Sc-doped Al at 850 K by ML-r²SCAN → Gibbs energy of GB segregation -0.36 eV
BaRu3Al5 in Cmcm by ML-r²SCAN → plasma energy ħω_p (r2SCAN) 2.81 eV